Predictions of a model fitted to DFT for real and hypothetical materials (not first-principles results)

ZrC on H-terminated diamond(111) was studied in ML-r²SCAN, where its interface energy equals 0.77 J/m².

Within ML-r²SCAN, the Mg2Cu/GaN(000-1) contact is found to have an interface energy of 0.84 J/m².

the Mn5Ge3/AlN(0001) contact was studied in ML-r²SCAN, where its interface energy equals 3.24 J/m².

the Sc2Pt/ZnS(001) contact was studied in ML-r²SCAN, where its interface energy equals -0.92 J/m².